Surrogate-model predictions for real and hypothetical materials (not simulated directly)

Task: estimate the ML-r²SCAN result for Co3Ir5Pt10 (P4/mmm, tetragonal).
Answer: shear modulus 124 GPa